Estimates, from a fitted model

For each compound: ML-estimated lattice constant c [Å]; ML-estimated formation enthalpy [eV/atom]; ML-estimated characteristic Debye temperature [K]; ML-estimated elastic modulus [gigapascals]
tetragonal ErCd2Si2 (I4/mmm, tetragonal) is 8.7 -0.32 291 100
rhombohedral KTa(PS4)2 (R-3, rhombohedral) is 13.8 -0.74 191 23
tetragonal AuGa3 (I-4m2, tetragonal) is 10.9 -0.16 213 69
hexagonal GdCuGe (P63mc, hexagonal) is 7.0 -0.70 309 130
tetragonal CuZnPSe4 (I-4, tetragonal) is 10.1 -0.39 241 60
hexagonal BaPdTm (P63mc, hexagonal) is 6.6 -0.58 148 36
Sr2Fe4Mg17 (I-42m) is 8.1 0.01 336 66
tetragonal Tb4Ge2Se3O7 (I41/amd, tetragonal) is 8.9 -2.77 334 130
tetragonal SrAg2.02Ge1.98 (I4/mmm, tetragonal) is 10.9 -0.32 271 90
LiEuGdH2Se2 (I4/mmm) is 11.0 -1.46 272 80
tetragonal Rb2MgF4 (I4/mmm, tetragonal) is 15.0 -3.40 342 61
hexagonal Co6Sb2Ir (P-62m, hexagonal) is 4.19 -0.04 288 150
tetragonal C2ClO (P43212, tetragonal) is 7.8 -0.23 211 13
rhombohedral Ba3MgIrO6 (R-3c, rhombohedral) is 11.8 -2.50 314 120
tetragonal NiHg(SCN)4 (I-4, tetragonal) is 6.6 0.23 186 21
tetragonal HoAu2Mg2 (I4/mmm, tetragonal) is 8.4 -0.66 196 72
hexagonal KAs4IS6 (P6/mmm, hexagonal) is 10.3 -0.40 186 27
CdSnH6 (R-3) is 12.3 0.27 243 33
rhombohedral LuHO2 (R-3m, rhombohedral) is 11.0 -2.87 368 130
ScAlCuO4 (R-3m) is 15.4 -2.84 578 190
Rb2LiAlF6 (R-3m) is 14.9 -3.52 359 63
rhombohedral SbCdF6 (R-3, rhombohedral) is 16.4 -2.36 207 26
tetragonal Er2Zn2GeO7 (P-421m, tetragonal) is 5.6 -2.78 424 160
hexagonal Y3Ga3CuGe2 (P-62m, hexagonal) is 4.64 -0.74 327 120
chalcopyrite MgSnP2 is 11.6 -0.42 345 74
Be0.0165VFe0.3135Se2 (P-3m1) is 8.4 -0.80 254 90
NbMo4C4 (I4/m) is 4.55 -0.28 627 430
rhombohedral Mn0.1Fe1.81P0.0539O3 (R-3c, rhombohedral) is 15.6 -1.76 568 200
rhombohedral Mn2.9Mg0.1TeO6 (R-3, rhombohedral) is 11.3 -1.84 436 130
hexagonal SrNiBi (P63mc, hexagonal) is 7.1 -0.53 195 63
trigonal TlInP2Te6 (P-31c, trigonal) is 13.7 -0.17 138 28
hexagonal Ni3BiC9O9 (P63mc, hexagonal) is 10.5 -0.64 293 42